Estimated by a model fitted to DFT

We ran ML-HSE06 on Sn on Ge's site next to Zn on Ge's site in alpha-Ge (remark: shallow levels aren't counted) and found that its ε(-1/-2) referenced to the valence band edge is 0.18 eV. We ran ML-HSE06 on a complex of O replacing a Si atom and substitutional Ti on the Si sublattice in 4H-SiC and found that its equilibrium binding energy at the conduction band's bottom is 0.99 eV. When a complex of a Be_W substitution and a F atom occupying a Se site in 2H-WSe2 in P63/mmc is calculated with surrogate HSE06, the binding energy (positive if they attract) (Be_W(-3) + F_Se(0) → Be_W–F_Se(-3)) is 1.95 eV. When the 1NN complex of Fe on the W sublattice with a vacant W site in tungstenite (WS2) in P63/mmc is calculated with ML-estimated HSE06 (remark: shallow levels aren't counted), the thermodynamic charge transition level (-2/-3) from the valence band is 1.4 eV.